# Properties predicted by machine learning for possibly hypothetical materials

Calculations on InKP [Amm2] with ML-r2SCAN+rVV10 yield an effective hole mass of 0.8 m0.
Calculations on KAgP₂O₆ [P1] with ML-DFT (r2SCAN) yield an effective hole mass of 11 m0.
Calculations on Rb2SnS3 [P21212] with ML-r2SCAN+rVV10, averaged at 300 K yield a direction-averaged hole mass of 3 m0.
With ML-DFT (r2SCAN), we obtain for Li2MgGaF7 [Imma] an effective hole mass of 9 m0.